Calculated results with some random noise added

Q: What does approximate HSE06 give for the calcium-vacancy pair (Ca<sub>Al</sub>–Vac<sub>Al</sub>) in α-Al<sub>2</sub>O<sub>3</sub> (remark: Ca_Al–v_Al(+1) can rearrange into a lower defect; a lower state of Ca_Al–v_Al(+1) may be missing; Ca_Al–v_Al(0) can rearrange into a lower defect; Ca_Al–v_Al can rearrange into a lower defect)?
A: The (+/0) charge transition level above the VBM is 1.01 eV.

Task: estimate the approximate HSE06 result for C on N's site in wurtzite AlN [P63mc].
Answer: (0/-) charge transition level above the VBM 1.92 eV

Task: estimate the approximate HSE06 result for Si on Hf's site next to a vacancy of O in HfSiO4 [I41/amd].
Answer: (-/2-) charge transition level above the VBM 5.39 eV

Task: estimate the approximate HSE06 result for the beryllium-oxygen pair (Be<sub>Si</sub>–O<sub>i</sub>) in 4H-SiC [P6<sub>3</sub>mc, No. 186] (remark: Be_Si–O_i can rearrange into a lower defect).
Answer: (-/2-) charge transition level above the VBM 2.05 eV